Estimated by a model fitted to DFT

We ran ML-estimated HSE06 on Al on Zr's site next to a vacancy of Zr in Hf0.5Zr0.5O2 in hafnia's polar orthorhombic form, with Hf and Zr in alternate (001) planes (remark: shallow levels aren't counted) and found that its transition level above valence band (0/-1) is 1.21 eV.

We ran surrogate HSE06 on a Se_O substitution paired with a Be atom at an interstitial site in polar orthorhombic HfO2 (remark: shallow levels aren't counted) and found that its thermodynamic charge transition level (+6/+4) from the valence band is 0.73 eV.